Estimated by a model fitted to DFT

Crystal, Method, Interfacial work of separation [J/m2]
RbHoO2(10-11) [R-3m]/Rb2O(111) [Fm-3m] stack, surrogate r2SCAN+rVV10, 0.47